Approximate values from a learned model for real and hypothetical materials:

Compound & Space group & Case & Theory & Remark & (0/−) acceptor level above the valence band [eV] \\
\hline
BiAlIr$_{2}$S$_{6}$ & #11 & substitutional Sn impurity at the Bi site & ML-r2SCAN with HSE06 band edges & further charges may be stable & 0.17 \\
TlAsSe2 & Cc & N on Se's site & ML-r2SCAN with HSE06 band edges & further charges may be stable & 0.29 \\
Li$_{2}$Cr$_{2}$O$_{7}$ & #12 & substitutional Y impurity at the Li site & ML-DD-RSH-CAM & further charges may be stable & 4.46 \\
AgBe2InSe4 & I-42m & In vacancy & ML-HSE06 hybrid DFT & further charges may be stable & 0.75 \\
Sc$_{2}$O$_{3}$ & #206 & substitutional Mg impurity at the Sc site & ML-r2SCAN meta-GGA & further charges may be stable & 0.89 \\
Zr$_{3}$In$_{26}$B$_{2}$N$_{32}$ & #99 & substitutional K impurity at the B site & ML-DD-RSH-CAM & further charges may be stable & 0.95 \\
CaF2 & Pnma & Cr on Ca's site & ML-r2SCAN with HSE06 band edges & further charges may be stable & 7.99 \\
CdZnGe2P4 & I-4 & Ru on Cd's site & ML-HSE06 hybrid DFT & further charges may be stable & 1.29 \\